The numbers that follow are not calculations or measurements: all are machine-learned estimates of what the specified method would give. Some random noise has been added.

The ML-predicted HSE06 total binding energy (fully separated minus clustered, neutral charge states throughout) for a monovacancy with three B and one In substituted in its first shell in diamond cubic Si (Fd-3m) is about 3.23 eV.
For reference, the ML-predicted HSE06 binding energy (positive if they attract) (between neutral defects) for the Nb_Si–Y_Ge complex in zincblende SiGe (ordered alloy) is 3.4 eV.
The ML-predicted HSE06 interstitial trapping energy for the complex formed when C at an interstitial site joins a dopant-vacancy complex of composition C4V in Si (remark: all defects neutral) is about 3.0 eV.
Within ML-predicted HSE06, the association energy (neutral defects, energy cost of separating the pair) for the Pd–Cl complex (Pd(i)–Cl(Si)) in silicon comes to 2.2 eV.
System: the complex formed by a bromine-on-germanium substitution and a phosphorus-on-silicon substitution (Br<sub>Ge</sub>–P<sub>Si</sub>) in zinc-blende Si<sub>0.5</sub>Ge<sub>0.5</sub> (alloy in an ordered configuration); functional: ML-predicted HSE06; binding energy (neutral pair from neutral constituents, > 0 is attractive): 1.6 eV.
Question: For a single Pd interstitial bound to the vacancy-centred Mg3V cluster in diamond-cubic Ge (Fd-3m), what is the interstitial trapping energy (energy before capture minus energy after, neutral charge states throughout) in ML-predicted HSE06? Answer: 1.9 eV.
For a pair made of an interstitial vanadium atom and a substitutional Ti dopant in Ge, we find the ML-predicted HSE06 E$_{b}$ (energy released on pairing) for neutral defects to be 1.56 eV.
Result for a monovacancy with two S substituted in its first shell in diamond cubic elemental silicon after capturing the Sc interstitial (remark: all defects neutral), ML-predicted HSE06 level, binding energy of the added interstitial: 2.95 eV.
The binding energy (positive if they attract) (between neutral defects) that ML-predicted HSE06 assigns to Y on Ge's site next to interstitial Au in zinc-blende SiGe (F-43m, an ordered alloy) is about 2.9 eV.
In the case of Al on Ge's site next to Cr on Ge's site in diamond-cubic Ge (Fd-3m), the pairing energy (positive means attraction) for neutral defects from ML-predicted HSE06 is -0.3 eV.
The ML-predicted HSE06 number for the pair binding energy (isolated defects minus complex) for neutral pair from neutral constituents of Ru on Ge's site next to interstitial Ni in zinc-blende SiGe (F-43m, an ordered alloy) is 1.6 eV.
ML-predicted HSE06 | the Re<sub>Ge</sub>–Ru<sub>Si</sub> pair in zinc blende Si<sub>0.5</sub>Ge<sub>0.5</sub> (an ordered alloy) | binding energy (positive if they attract) (between neutral defects) | 1.1 eV
The binding energy of the complex (neutral pair from neutral constituents, positive means attraction) that ML-predicted HSE06 assigns to P on Ge's site next to interstitial Al in diamond-cubic Ge (Fd-3m) is about 0.5 eV.
